Properties predicted by machine learning for possibly hypothetical materials.

Formula; Space group; Case; Theory; Remark; Result
a-La₀.₅₈Al₀.₄₂O₁.₅; -; -; ML-DFT (r2SCAN); a learned potential made the glass; static relative permittivity 18.7
interface of SiGe (96.875% Ge) with GaAsP (81.25% P), coherently strained to (001)-oriented GaP; -; -; ML-HSE06 with spin–orbit coupling; this method failed a lab check; conduction band discontinuity ΔEc (positive if higher in the second layer) 0.23 eV
single-layer WSe₂ on a Rh(110) electrode; -; -; ML-r2SCAN+rVV10 with HSE06 band edges; this method failed a lab check; electron injection barrier 0.92 eV
La₃ZnN; R3̄c; V_N migration, path: the easiest; ML-r2SCAN on a learned potential's paths; -; diffusion energy barrier 2.13 eV
(010) ferroelectric orthorhombic HfO₂ surface; -; from the bulk band edges; ML-hybrid DFT (HSE06); -; IP 8.77 eV
Li₃TiO₂F₂; Cc; -; ML-r2SCAN+U; -; G-modulus 59 GPa
monolayer h-BN on TiN(100); -; -; ML-r2SCAN+rVV10; -; unrelaxed work of separation W_sep 0.41 J/m2
Sb2S3; P-1; Te on Sb's site; ML-r2SCAN+rVV10 with HSE06 band edges; further charges may be stable; (+/0) charge transition level above the VBM 1.33 eV
a-Al₀.₇₅Zr₀.₂₅O₁.₆₃; -; -; ML-r2SCAN with HSE06's shift; "a learned potential made the glass; this method failed a lab check"; estimated Tauc bandgap Eg 5.54 eV
Sr24Ta3Ga2Ag4; P-62m; -; ML-DFT (r2SCAN); -; G-modulus 10.2 GPa
RbGdLu₂Np₂P₄O₂₀; P2₁/c; at T = 300 K; ML-DFT (r2SCAN); -; isotope-pure lattice thermal conductivity (LTC) 1.42 W/m·K
Pd₅Te₄; P2₁/c; -; ML-r2SCAN+rVV10; -; G-modulus 26.5 GPa
crystalline W3TaC4 on amorphous Al2O3; -; -; ML-DFT (r2SCAN); a learned potential made the glass; unrelaxed work of separation 1.25 J/m2
Na₃Co(CO₃)₂Cl; P4̄m2; -; ML-r2SCAN+U; -; conduction-band effective mass 18.6 m0
LiSiB₆P₅C₂; P4̄; -; ML-DFT (PBEsol); -; G-modulus 152 GPa
amorphous Al87Si13 oxynitride with 50% N; -; -; ML-DFT (r2SCAN); a learned potential made the glass; static relative permittivity 9.3